Surrogate-model predictions for real and hypothetical materials (not first-principles results).

When H26C29N6 in C2/c is calculated with ML-r²SCAN+rVV10, the hole eff. mass is 8.6 m0.

When Cl4LiMgRb in P2_1/c is calculated with ML-r2SCAN meta-GGA, the r2SCAN-calculated ε_inf is 2.49.